Approximate values from a learned model for materials that may not exist

## InAuZn2O4 (R-3m)
ML-DD-r2SCANH with spin-orbit coupling results
predicted bandgap energy: 1.55 eV

## Ac2Sr2O5 (Cmce)
ML-HSE06 results
predicted bandgap energy: 4.94 eV

## CuSO3 (Cc)
ML-DD-r2SCANH results
predicted bandgap energy: 3.80 eV

## InYO3 (R32)
ML-HSE06 results
predicted bandgap energy: 4.18 eV

## Ca2SmTaO6 (P21)
ML-HSE06 results
remark: 4f levels left out
predicted bandgap energy: 5.91 eV

## Ga8SbP7 (F-43m)
ML-HSE06 results
predicted bandgap energy: 1.54 eV

## Zn5Sb2Te8 (I-4m2)
ML-HSE06 results
predicted bandgap energy: 0.86 eV

## LiGdPtSn (F-43m)
ML-HSE06 results
predicted bandgap energy: 0.81 eV

## Co3Fe2Te2O12 (Cc)
ML-HSE06 results
predicted bandgap energy: 2.56 eV

## Re2O7 (Cmc21)
ML-HSE06 results
predicted bandgap energy: 3.85 eV

## Ca20Sr4Te3N18 (P1)
ML-HSE06 results
predicted bandgap energy: 1.15 eV

## Cs2Ge2B12Te13S3 (P3m1)
ML-G0W0 with spin-orbit coupling results
predicted bandgap energy: 1.70 eV

## K3CaY3Te7 (R3m)
ML-HSE06 results
predicted bandgap energy: 1.81 eV

## Na5SrTaAs4 (Cc)
ML-HSE06 results
predicted bandgap energy: 1.83 eV

## AgLaBaSeS2 (Cmcm)
ML-DD-r2SCANH with spin-orbit coupling results
predicted bandgap energy: 2.92 eV

## Cs2SiOSe2 (C2/m)
ML-HSE06 results
predicted bandgap energy: 3.88 eV